## VTi4S8 (space group P6_3/mmc, no. 194), neutral vanadium monovacancy, V-rich
ML-r²SCAN results
ΔEf: 2.89 eV

## DySc3Fe4Bi12B4 (space group Pm), neutral Fe vacancy, Fe-rich
ML-r²SCAN results
ΔEf: 0.27 eV

## GaLu3N (space group Pm-3m, no. 221), neutral nitrogen monovacancy, N-rich
ML-r²SCAN results
ΔEf: 4.69 eV

## ZrSc3Ag2S8 (space group Pmna, no. 53), neutral scandium monovacancy, Sc-rich
ML-r²SCAN results
ΔEf: 7.69 eV

## V6Al2C (space group Immm), neutral C vacancy, C-rich
ML-r²SCAN results
ΔEf: 2.54 eV

## HfCaGeO5 (space group P-1, no. 2), neutral oxygen monovacancy, O-rich
ML-r²SCAN results
ΔEf: 3.80 eV

## NiTeO4 (space group P21/c), neutral O vacancy, O-rich
ML-r²SCAN results
ΔEf: 2.14 eV

## Al3MgO6 (space group P-1, no. 2), neutral oxygen monovacancy, O-rich
ML-r²SCAN results
ΔEf: 0.44 eV